compound; method; remark; W_sep [J m-2]
Fm-3m HfN(100) on P4/nmm BiOCl(001); ML-r²SCAN+rVV10; this method failed a lab check; 0.86
P4/nmm PaAs2(001) on P63/mmc Lu(0001); ML-r²SCAN+rVV10; this method failed a lab check; 2.85
C2/c Y2MoO6(010) on P63/mmc NiAs(10-10); ML-r²SCAN+rVV10; this method failed a lab check; 0.71
tetragonal MoSi₂(101) on β-BeO₂H₂(001); ML-r²SCAN+rVV10; this method failed a lab check; 0.66
tetragonal Sn(100) on orthorhombic Zn₂SnO₄(001) [spinel (100)]; ML-r²SCAN+rVV10; this method failed a lab check; 1.08
Fm-3m ZrN(100) on R-3m As(0001), fit 2; ML-r²SCAN+rVV10; this method failed a lab check; 1.13
monoclinic TaAs₂(101̄) on cubic ZnS(110); ML-r²SCAN+rVV10; this method failed a lab check; 0.39
cubic VN(100) on cubic SiC₂N₄(111); ML-r²SCAN+rVV10; this method failed a lab check; 1.13
P63/mmc Ti3AlC2(0001) on R3m ZrCl2(0001); ML-r²SCAN+rVV10; this method failed a lab check; 0.71
face-centered cubic Ag(110) on rhombohedral BaTiF₆(011̄2); ML-r²SCAN+rVV10; this method failed a lab check; 0.40
hexagonal NaO(101̄0) on cubic LuNiSb(110); ML-r²SCAN+rVV10; this method failed a lab check; 2.41
cubic YSe(100) on hexagonal La(0001); ML-r²SCAN+rVV10; this method failed a lab check; 1.31
monoclinic CoGe(100) on monoclinic HfO₂(111̄); ML-r²SCAN+rVV10; this method failed a lab check; 1.16
chalcopyrite CuBS₂(101) on monoclinic NbSb₂(201̄); ML-r²SCAN+rVV10; this method failed a lab check; 0.94
bcc Cs(100) on orthorhombic RuP₂(101); ML-r²SCAN+rVV10; this method failed a lab check; 1.17
P-3m1 SnS2(0001) on R-3m CdCl2(0001); ML-r²SCAN+rVV10; this method failed a lab check; 0.21